Q: What does ML-r2SCAN with HSE06's shift give for melt-quenched amorphous indium lanthanum tin oxide (La/(In+La+Sn) = 0.3, Sn/(In+La+Sn) = 0.13) (remark: a learned potential made the glass; this method failed a lab check)?
A: The predicted optical band gap Eg from the Tauc plot is 2.88 eV.

Q: What does ML-r2SCAN+rVV10 give for As2Ba9Te6 [P-31m]?
A: The predicted VBM–CBM gap is 1.14 eV.

Q: What does ML-r2SCAN+rVV10 give for C5H8I2O [P-1]?
A: The bulk modulus is 10.3 GPa.

Q: What does ML-r2SCAN meta-GGA give for NiSn3Sr2 [Fmmm]?
A: The shear modulus G is 28.3 GPa.

Task: estimate the ML-HSE06 hybrid DFT result for the (01-15) surface of BiAsO4 [R-3m] (from the bulk band edges).
Answer: ionization potential (IP) 8.16 eV

Q: What does an ML model of the study of adsorption in HSE06 (starting from r2SCAN's structures) give for a (4-3-11)-oriented AsLaMgO6Sr surface [R3]?
A: The energy of hydrogen adsorption with the Heyd–Scuseria–Ernzerhof (HSE06) functional is -0.23 eV.

Task: estimate the ML-r2SCAN meta-GGA result for ordered Zr2Sc6Si0.25Ge0.75 [I4/mmm].
Answer: E_f -0.19 eV per atom

Task: estimate the ML-r2SCAN meta-GGA result for the neutral sulfur vacancy in In2S5Te2Zn4 [P4/mbm] (μ_S at the S-rich limit).
Answer: formation energy E_f 2.39 eV

Q: What does ML-HSE06 + SOC give for the junction between Zn0.1875Mg0.8125S0.0625Se0.9375 and Zn0.875Mg0.125Se, strained to GaAs (001) (remark: this method failed a lab check)?
A: The CBO (second layer − the first layer) is -0.25 eV.

Task: estimate the ML-r2SCAN+rVV10 result for amorphous Zn53Si26As21 oxide (remark: a learned potential made the glass).
Answer: formation energy -2.04 eV per atom

Q: What does ML-r2SCAN meta-GGA give for W3N on amorphous ZrO2 (remark: a learned potential made the glass; this method failed a lab check)?
A: The gate electrode EWF is 4.04 eV.

Q: What does ML-r2SCAN+rVV10 give for an orthorhombic Zn2SnO4 (011) [spinel (111)]/orthorhombic InS (101) stack (remark: this method failed a lab check)?
A: The W_sep is 1.35 J/m^2.

Q: What does ML-r2SCAN+rVV10 with HSE06 band edges give for the trigonal CaCd2As2 (10-11)/cubic Ge (100) heterojunction?
A: The VBO (film − the substrate) is -0.38 eV.

Task: estimate the ML-r2SCAN meta-GGA result for GdLaPd [P-62m].
Answer: E_f -0.61 eV per atom

Task: estimate the ML-r2SCAN meta-GGA result for B2BaO5Zn [C2].
Answer: predicted VBM–CBM gap 4.29 eV

Task: estimate the ML-r2SCAN+U result for MgAlCrCoO6 [Pc].
Answer: shear modulus G 119 GPa